monoclinic GeS2O5 [C2/c, no. 15] by ML-DFT-r2SCAN → distance to the next conduction band 0.11 eV
Sb2O5 [C2/m] by ML-DFT-r2SCAN → distance to the next conduction band 3.67 eV